The (1 1 0) surface plane of Rb₂Ir₂O₇ (Imma) was studied in ML-RPBE, where its adsorption energy of Cl by RPBE equals -0.20 eV.